Estimates, from a fitted model

# ML-estimated elastic constant c11 [GPa]; ML-estimated melting point [K]
CrCoPd, 228 1543
CsBaF3 (Pm-3m, No. 221), 68 1274
ZrFe3 (Pm-3m, No. 221), 177 1704
SrGeBr2O8, 81 849
Mn0.7Fe0.3CO3, 212 1213
CoCl3, 43.8 515
TbGaNi2, 172 1419
MgGeSb2, 68 771
BiO (bismuth monoxide), 141 1064
LiKSeO4, 50 902
Cu0.7Co0.3O, 277 1389
TiNbS, 249 2111
Cu0.96Sn0.04, 178 1238
Co0.66N1.34, 434 1255
Rb3Mg6Sb5, 57 1249
CsRbCl2, 36.9 895